Predictions of a model fitted to DFT for materials that may not exist:

We ran ML-r2SCAN meta-GGA on Ac6Zr9Pb2C8 (space group P-1, no. 2) and found that its resistivity at 300 K is 96 μΩ cm.